crystal & symmetry & system & theory & remark & result \\
\hline
ordered Fr₂K₀.₇₅Li₀.₂₅TaTe₄ & #19 & T = 300 K & ML-r²SCAN+rVV10 & - & isotopically pure lattice thermal conductivity 0.240 W/(m K) \\
Rb₂₁AlB₇P₁₄N & #2 & interstitial P & ML-r²SCAN with HSE06 band edges & further charges may be stable & transition level above valence band (+1/0) 0.40 eV \\
Al₂Si₂O₇ & #43 & - & ML-DFT (r2SCAN) & - & hole mass 5.2 m_e \\
amorphous Cu52Al25Zr23 oxide & - & - & ML-r²SCAN+rVV10 & a learned potential made the glass & density 4.96 g/cm³ \\
ScB₂/AlSb (001) metal-semiconductor junction & - & - & ML-r²SCAN with HSE06 band edges & this method failed a lab check & electron barrier 0.87 eV \\
Hf-terminated orthorhombic perovskite-structured SrHfO₃ (101)/Bi (0001) interface & - & - & ML-r²SCAN+rVV10 with HSE06 band edges & - & electron barrier 3.20 eV \\
ZrN (100) (Fm3̄m)/Nb₃Sn (110) (Pm3̄n) interface & - & - & ML-r²SCAN+rVV10 & this method failed a lab check & work of separation 3.21 J/m² \\
ordered Cu₄Se₂.₅S₀.₅ & #216 & - & ML-r²SCAN+rVV10 & - & formation energy -0.16 eV per atom \\